Estimated by a model fitted to DFT

Calculations on cubic Cu(100) grown on monoclinic Pb2O3(10-1) with ML-predicted r2SCAN+rVV10 (remark: this method failed a lab check: work of separation) yield a work of separation of 2 J/m².
Calculations on tetragonal TiAl(101) grown on orthorhombic LiC(101) with ML-predicted r2SCAN+rVV10 (remark: this method failed a lab check: work of separation) yield a work of separation of 1.7 J/m².
With ML-predicted r2SCAN+rVV10, we obtain for P63/mmc TiSe(10-10) on P-3m1 SiTe2(0001) a work of separation of 0.8 J/m².
With ML-predicted r2SCAN+rVV10, we obtain for tetragonal PdHg(101) grown on orthorhombic BeSiN2(010) (remark: this method failed a lab check: work of separation) a work of separation of 1.5 J/m².